Estimates, from a fitted model

For each compound: ML-estimated hardness H [GPa]; ML-estimated Debye temperature θ_D [K]; ML-estimated formation enthalpy [eV/atom]; ML-estimated average atomic volume [Å³]
Al0.848Ge0.164Ni0.494Fe0.494, 7.6, 500, -0.43, 12.44
TaBi₇O₁₃, 3.83, 240, -1.54, 15.57
ScGa₄, 2.61, 300, -0.43, 17.66
K₅Co₂Sb₃O₁₃, 3.89, 330, -1.74, 14.83
V₅SiN₂, 13.0, 630, -0.95, 10.99
Hf₃Hg₆N₈, 5.1, 240, -0.30, 14.42
Zr0.61Hf0.39B2, 19.6, 810, -1.09, 10.03
Cu₃O, 2.92, 290, -0.35, 12.55
YFeP₄, 8.8, 570, -0.80, 16.04
Ge₀.₇₆Sn₀.₂₄O₂, 14.5, 660, -1.96, 10.04
Sr₃Al₂As₃.₇P₀.₃, 4.26, 280, -1.09, 26.4
CoB2Au2 (space group Pnnm), 6.8, 280, 0.04, 11.53
YbPt₂Si₂, 6.8, 230, -1.02, 16.82
Ge0.8S0.2, 2.98, 270, -0.14, 21.6
Sb2.482Ru0.438Pb0.02O1.01Se1.73S0.32, 1.64, 200, -0.60, 23.8
KPCuSe₃, 1.56, 180, -0.59, 25.7